crystal  symmetry  case  functional  remark  result
Hg0.5Zn0.5Te/In0.5Ga0.5As0.5Sb0.5 on Al0.0625Ga0.9375Sb(001)  -  -  ML-HSE06 + SOC  this method failed a lab check  valence band offset of the first layer with respect to the second layer -0.05 eV
Ti2Zn intermetallic  #164  (21-30) surface plane  ML-r2SCAN+rVV10  -  work function φ 4.10 eV